Machine-learning estimates, not calculations

Compound  Theory  Remark  Work of separation [J m⁻²]
cubic RbF(100)/tetragonal Cu2ZnGeSe4(101) interface  estimated r2SCAN+rVV10  -  0.24
hexagonal C(0001)/C15 HfMo2(111) interface  estimated r2SCAN+rVV10  -  1.34
hexagonal YCu5(10-10)/tetragonal MnF2(100) interface  estimated r2SCAN+rVV10  this method failed a lab check: work of separation  1.95
rhombohedral Ni3Se2(01-12)/tetragonal CuAu(001) interface  estimated r2SCAN+rVV10  -  1.92
cubic YH2(111)/cubic HoTl(110) interface  estimated r2SCAN+rVV10  -  1.51
Be(0001) on Ti-terminated 211 MAX-type Ti2AlC(0001)  estimated r2SCAN+rVV10  this method has passed no lab check, and failed one on pairs that react  4.43
cubic HfB12(111)/tetragonal SnO(001) interface  estimated r2SCAN+rVV10  this method failed a lab check: work of separation  1.29
tetragonal YSi2(001)/cubic CaO(100) interface  estimated r2SCAN+rVV10  this method failed a lab check: work of separation  0.8
WC-type MoP(10-10)/orthorhombic Ca3AsN(100) interface  estimated r2SCAN+rVV10  this method failed a lab check: work of separation  1.26
NiAl(110) on Mg-terminated aluminium diboride-type MgB2(0001)  estimated r2SCAN+rVV10  this method has passed no lab check, and failed one on pairs that react  2.56
P63/mmc NiSb(10-10) on Pmc21 ScAlN2(100) [wurtzite (11-20)]  estimated r2SCAN+rVV10  this method failed a lab check: work of separation  0.87
orthorhombic Pt2Ge3(100)/cubic Rb2Te(110) interface  estimated r2SCAN+rVV10  this method failed a lab check: work of separation  0.95
Pm-3m Fe4N(100) on Pm-3m YMg(100)  estimated r2SCAN+rVV10  -  2.83
fluorite-type NiSi2(110)/cubic Ir(110) interface  estimated r2SCAN+rVV10  -  5
cubic V3Sb(111)/β-YSF(0001) interface  estimated r2SCAN+rVV10  this method failed a lab check: work of separation  1.67
cubic ScS(100)/hexagonal Pt2B(10-10) interface  estimated r2SCAN+rVV10  -  2.3